1. non-crystalline Ni62Ta24Si14: ML-r²SCAN (remark: a learned potential made the glass) mass density ρm 11.2 g/cm^3
2. 58.7La2O3–20.6BaO–20.6GeO2 glass (mol%): ML-r²SCAN+rVV10 (remark: a learned potential made the glass) mass density ρm 5.9 g/cm^3
3. Ca0.69La0.17W0.14O0.094N0.847 glass: ML-r²SCAN+rVV10 (remark: a learned potential made the glass) mass density ρm 4.3 g/cm^3
4. Ge13In2Te85 glass: ML-r²SCAN+rVV10 (remark: a learned potential made the glass) mass density ρm 5.6 g/cm^3
5. amorphous Fe60Si40 oxynitride with 26% N: ML-r²SCAN+rVV10 (remark: a learned potential made the glass) mass density ρm 4.0 g/cm^3
6. amorphous Si81Zr12B7 oxide: ML-r²SCAN+rVV10 (remark: a learned potential made the glass) mass density ρm 2.5 g/cm^3
7. Ge42As9Te49 glass: ML-r²SCAN+rVV10 (remark: a learned potential made the glass) mass density ρm 5.4 g/cm^3
8. Si0.83Al0.13Zr0.04O0.495N0.96 glass: ML-r²SCAN+rVV10 (remark: a learned potential made the glass) mass density ρm 3.0 g/cm^3
9. 80.9SiO2–8.4P2O5–6.7HfO2–3.9Y2O3 glass (mol%): ML-r²SCAN+rVV10 (remark: a learned potential made the glass) mass density ρm 2.8 g/cm^3
10. Si0.7Al0.27Ca0.03O0.532N0.868 glass: ML-r²SCAN+rVV10 (remark: a learned potential made the glass) mass density ρm 2.9 g/cm^3
11. Ge31Sb8Si14Se47 glass: ML-r²SCAN+rVV10 (remark: a learned potential made the glass) mass density ρm 4.4 g/cm^3
12. 67.5TiO2–32.5Lu2O3 glass (mol%): ML-r²SCAN+rVV10 (remark: a learned potential made the glass) mass density ρm 6.7 g/cm^3
13. amorphous Fe83Mo10B3P4: ML-r²SCAN (remark: a learned potential made the glass) mass density ρm 7.8 g/cm^3
14. amorphous Fe45P20Co35: ML-r²SCAN (remark: a learned potential made the glass) mass density ρm 7.6 g/cm^3
15. Ge4Se76Te20 glass: ML-r²SCAN+rVV10 (remark: a learned potential made the glass) mass density ρm 4.6 g/cm^3
16. Al0.81Hf0.19O1.16N0.29 glass: ML-r²SCAN+rVV10 (remark: a learned potential made the glass) mass density ρm 4.8 g/cm^3